At the ML-r2SCAN+rVV10 level, LiBa4GaSb4 (Pban) (temperature: 300) shows an average LTC at room temperature excluding isotope scattering, from r2SCAN Boltzmann transport calculations of 1.3 W m-1 K-1.